Estimates, from a fitted model

Columns: ML-estimated compression modulus [GPa]; ML-estimated room-temperature thermal conductivity [W m⁻¹ K⁻¹]; ML-estimated Debye temperature θ_D [K]; ML-estimated energy of formation [eV/at.]
NiTiF6: 19.6 3.07 398 -3.1
CuEu2O13W3: 118 3.20 344 -2.5
Au4Ge4Pr3: 100 11.6 247 -0.74
BaFe4P12: 142 9.3 649 -0.55
Fe2IrNaO6: 170 6.0 451 -1.5
ClGe: 11.7 1.42 160 -0.63
W0.84O0.16: 320 15.0 298 -0.25
La5Ag3As10: 77 1.44 271 -1.0
InO2: 187 13.0 430 -1.5
CaFeGe2O6: 108 3.68 447 -2.2
aluminium(II) oxide: 127 22.5 656 -2.8
AsCTa2: 258 27.9 416 -0.69
R-3m C2KMgNaO6: 57 2.40 475 -2.1
Ge2O0.1S0.9: 31.6 2.52 259 -0.25
As3Ge2O9Tb: 51 2.66 326 -2.0
H12NiSSi9: 20.1 3.87 352 -0.03